These calculated values have been blurred a little, so none is exact

compound  space group  case  theory  location of ε(0/-1) above the valence band edge [eV]
monoclinic HfO2  P21/c  Zr_Hf-V_O pair  approximate HSE06  5.34